A fitted model's guesses for real and hypothetical materials

With ML-DFT (r2SCAN), we obtain for the largely disordered Ag₃Ru/ZrO₂ interface (remark: a learned potential made the glass; this method failed a lab check) a WF_eff of 4.25 eV.
With ML-r²SCAN+rVV10, we obtain for a (101)-oriented surface of C₇H₅FO₃ (P2₁) a surface energy σ of 0.17 J m⁻².
Calculations on non-crystalline (Al₂O₃)₀.₇₀₉(La₂O₃)₀.₁₀₉(TiO₂)₀.₁₈₂ with ML-r²SCAN+rVV10 (remark: a learned potential made the glass) yield a density (d) of 3.77 g/cm³.
Calculations on Na (110) on an orthorhombic perovskite-structured CaTiO₃ (001) substrate with ML-r²SCAN+rVV10 with HSE06 band edges yield an n-SBH of -0.09 eV.
Calculations on BaAs (P-62m) with ML-r²SCAN and r²SCAN+rVV10 yield an optical dielectric constant of 7.40.
Calculations on Sc₅V₅Te₈Se₂ (C2/m) with ML-DFT (r2SCAN) yield a shear modulus of 40.1 GPa.
Calculations on PdSn₃ deposited on CdSe (0001) with ML-r²SCAN with HSE06 band edges (remark: this method failed a lab check) yield an n-SBH of -0.05 eV.
Calculations on CoH₂Se₂ (C2/m) with ML-r²SCAN+rVV10 yield a predicted band-gap energy of 0.00 eV.